At the ML-r2SCAN+rVV10 level, 1L-HfS2 in contact with Rh(110) shows a work of separation without relaxation of 2.09 J m-2.